Surrogate-model predictions

Within ML-estimated HSE, Ni on Zr's site next to Si on Zr's site in monoclinic ZrO2 (P21/c) is found to have a binding energy (> 0 is attractive) for n-type limit, E_F = E_c of -0.12 eV. Within ML-predicted HSE, N on O's site next to a vacancy of O in HfO2 (Pca21) is found to have a binding energy (> 0 is attractive) for N_O′ + v_O′′ -> (N_O-v_O)′′′ of -0.12 eV. Within surrogate HSE, nitrogen diffusing interstitially in rutile germanium dioxide (No. 136) (2+ charge state) is found to have a migration barrier of 1.38 eV. The vacancy–niobium complex (v_O–Nb_Al) in theta-alumina was studied in estimated HSE (remark: shallow levels aren't counted), where its (4+/2+) CTL above the VBM equals 2.15 eV. Within surrogate HSE, the fluorine–beryllium complex (F_O–Be_Hf) in HZO (No. 7) (ordered alloy structure) is found to have a binding energy (> 0 is attractive) for neutral defects of 4.79 eV. Within estimated HSE, the lithium–fluorine complex (Li_i–F_i) in 4H-silicon carbide is found to have a binding energy (> 0 is attractive) for F_i^• + Li_i^• -> (F_i-Li_i)^•• of 0.34 eV. Antimony diffusing interstitially in cuprite cuprous oxide (No. 224) (1+ charge state) was studied in ML-predicted r²SCAN, where its migration barrier equals 0.54 eV. Interstitial Mn next to interstitial O in diamond cubic Si (Fd-3m) was studied in surrogate HSE, where its binding energy (> 0 is attractive) for p-type limit, E_F = E_v equals 0.62 eV. The vacancy–manganese complex (v_Zn–Mn_Zn) in IGZO (No. 10) (ordered alloy structure) was studied in estimated HSE (remark: shallow levels aren't counted), where its (0/-) CTL above the VBM equals 1.19 eV. Ga on B's site next to Si on B's site in h-BN (P63/mmc) was studied in surrogate HSE, where its binding energy (> 0 is attractive) for neutral defects equals 0.27 eV. The selenium–gallium complex (Se_S–Ga_W) in 2H-tungsten disulfide (No. 194) was studied in ML-predicted HSE (remark: shallow levels aren't counted), where its (2-/3-) CTL above the VBM equals 1.11 eV. The chlorine–oxygen complex (Cl_i–O_N) in wurtzite aluminum nitride (No. 186) was studied in ML-HSE, where its binding energy (> 0 is attractive) for O_N^• + Cl_i′ -> (O_N-Cl_i)^× equals 1.76 eV. Within ML-estimated HSE, the silicon–barium complex (Si_Ga–Ba_Ga) in zincblende gallium antimonide (No. 216) is found to have a binding energy (> 0 is attractive) for p-type limit, E_F = E_v of 0.38 eV. Within ML-HSE, a vacancy of Si next to interstitial Cu in alpha-quartz SiO2 (P3221) (remark: shallow levels aren't counted) is found to have a (0/-) CTL below the CBM of 4.34 eV. Silver diffusing interstitially in wurtzite zinc oxide (No. 186) (2+ charge state) was studied in estimated r²SCAN, where its migration barrier equals 0.58 eV. Within ML-estimated HSE, the fluorine–molybdenum complex (F_i–Mo_Ga) in wurtzite gallium nitride (No. 186) is found to have a binding energy (> 0 is attractive) for Mo_Ga^• + F_i′ -> (Mo_Ga-F_i)^× of 0.94 eV.